Values estimated by a neural network for known or invented materials (not calculations):

We ran ML-r2SCAN+rVV10 on a (10-14)-oriented AcAlS3 surface in R-3c, no. 167 and found that its surface energy σ is 0.75 J m⁻².
We ran ML-r2SCAN+rVV10 on Au(111) on LaGaO3(010) (orthorhombic perovskite structure) (remark: this method failed a lab check) and found that its reversible work per unit area to separate the interface into two free surfaces is 1.39 J m⁻².
We ran ML-r2SCAN+rVV10 on amorphous 74.5La2O3·18.2BaO·7.3Y2O3 (remark: a learned potential made the glass) and found that its modulus of elasticity is 70 GPa.
When a-Sc0.7Si0.19Sr0.11O0.955N0.39 is calculated with ML-HSE (remark: a learned potential made the glass), the estimated band gap Eg including band-tail states is 3.88 eV.
We ran ML-r²SCAN on Sr2MgAl7 in P-4m2, no. 115 and found that its plasma energy is 3.81 eV.
When CaIn2Te2Se2 in Cccm, no. 66 is calculated with ML-r2SCAN and r2SCAN+rVV10, the ion-clamped dielectric constant is 7.58.
When ThS2 (100) covered by SrO (100) is calculated with ML-r2SCAN+rVV10 with HSE06 band edges, the valence band offset Ev(SrO) − Ev(ThS2) is 0.96 eV.
We ran ML-r²SCAN on W14Os3Ir15 in Pm, no. 6 and found that its incompressibility is 364 GPa.
We ran ML-r²SCAN on Bi2CdGeO6 in Pbcn, no. 60 and found that its directionally averaged lattice thermal conductivity κl at room temperature for a monoisotopic composition (Peierls–Boltzmann equation, r2SCAN) is 1.16 W m-1 K-1.
We ran ML-HSE on Fe7P12Pt4O50 in R-3 and found that its ion-clamped dielectric constant is 4.17.
We ran an ML model of the study of a defect (r2SCAN+rVV10, against HSE06's band edges, with one trapped carrier's self-interaction removed) on B on C's site in MgCN2 in R-3m (remark: further charges may be stable) and found that its defect formation energy for a midgap Fermi level, minimized over the allowed atomic chemical potentials is 1.44 eV.
We ran ML-r²SCAN on LaRh2Si2 in I4/mmm, no. 139 (remark: without LO-TO splitting) and found that its maximum zone-center phonon frequency (no LO-TO splitting) is 363 cm-1.
When an InAs/InP0.6875Sb0.3125 heterostructure (substrate: InP(001)) is calculated with ML-HSE06+SOC (remark: this method failed a lab check), the valence band offset Ev(InAs) − Ev(InP0.6875Sb0.3125) is -0.17 eV.
When the B-terminated ZrB2 (0001) (aluminium diboride type)–Al (111) interface is calculated with ML-r2SCAN+rVV10 (remark: this method failed a lab check), the reversible work per unit area to separate the interface into two free surfaces is 3.63 J m⁻².
When Er3In5O12 in Ia-3d, no. 230 is calculated with ML-HSE06+D3, the static dielectric constant ε0 is 18.5.
When a (001)-oriented LiPb2B5O10 surface in P2_1/m, no. 11 is calculated with ML-r²SCAN, the surface energy σ is 0.30 J m⁻².